Properties predicted by machine learning (not first-principles results):

We ran ML-r²SCAN+rVV10 on amorphous Co41Al39Ti14B6 oxynitride with 16% N (remark: a learned potential made the glass) and found that its Young's modulus is 128 GPa. When a (0 0 1)-oriented surface of MoAuAl [I4$_{1}$md] is calculated with an ML model of the study of adsorption in HSE06+D4 (starting from r²SCAN's structures), the adsorption energy of H by HSE06+D4 is -0.5 eV.